Surrogate-model predictions

| compound | method | remark | work of separation per unit area [J/m2] |
|---|---|---|---|
| AlP(111)A (F-43m)/Cu2MgSiSe4(010) (Pmn2_1) interface | ML-predicted r2SCAN+rVV10 | - | 0.8 |
| NbSi2(10-10) (P6_222)/YbPd(110) (Pm-3m) interface | ML-predicted r2SCAN+rVV10 | - | 2.78 |
| P3221 SiO2(10-10) on C2/c Ta2O5(100) | ML-predicted r2SCAN+rVV10 | - | 3.44 |
| ScS(100) (Fm-3m)/BaSb2O6(10-12) (P-31m) interface | ML-predicted r2SCAN+rVV10 | this method failed a lab check: work of separation | 2.16 |
| Hf5Si3(0001) (P6_3/mcm)/AuSn(0001) (P6_3/mmc) interface | ML-predicted r2SCAN+rVV10 | - | 3.75 |
| Nb2O5(100) (C2/c)/Si2N2O(100) (Cmc2_1) interface | ML-predicted r2SCAN+rVV10 | - | 2.98 |
| Ag(111) (Fm-3m)/Sr3SnO(110) (Pm-3m) interface | ML-predicted r2SCAN+rVV10 | - | 0.98 |
| TmTl(100) (Pm-3m)/Nb3Sn(110) (Pm-3n) interface | ML-predicted r2SCAN+rVV10 | - | 3.26 |
| LaMg2(110) (Fd-3m)/Ta2N(10-10) (P-31m) interface | ML-predicted r2SCAN+rVV10 | - | 2.86 |
| I4/mmm In(110) on Fddd Sc2Te3(001) | ML-predicted r2SCAN+rVV10 | this method failed a lab check: work of separation | 0.53 |
| Ir(111) (Fm-3m)/La10Si8O3(10-10) (P6/mmm) interface | ML-predicted r2SCAN+rVV10 | - | 3.9 |
| LuRh2(100) (Fd-3m)/Zr3AlN(021) (Cmcm) interface | ML-predicted r2SCAN+rVV10 | - | 4.49 |
| Ti2GaC(0001) (P6_3/mmc)/InGaP2(112) (P-4m2) [zincblende (110)] interface | ML-predicted r2SCAN+rVV10 | this method failed a lab check: work of separation | 3.25 |
| Fm-3m ThP(100) on P21/c TlAsS2(001) | ML-predicted r2SCAN+rVV10 | this method failed a lab check: work of separation | 1 |
| IrGe(011) (Pnma)/ZrSi2(001) (Cmcm) interface | ML-predicted r2SCAN+rVV10 | - | 2.68 |
| P-6m2 ZrTe(10-11) on Fm-3m Pt(100) | ML-predicted r2SCAN+rVV10 | - | 4.13 |